Compound  Symmetry  Theory  Remark  Result
LiGa6Al  P-3c1  ML-r2SCAN  -  elastic constant (C12) 43 GPa
film of Nb5Si3 on InAlP2 (110)  -  ML-r²SCAN with HSE06 band edges  this method failed a lab check  hole barrier 1.26 eV